Calculated results with some random noise added

When Zr occupying one Hf site immediately neighbouring the Li interstitial in baddeleyite-type HfO2 is calculated with approximate HSE06 (remark: some electrons of Zr_Hf–Li_i(0) may be the host's own), the binding energy of the neutral pair is 0.62 eV.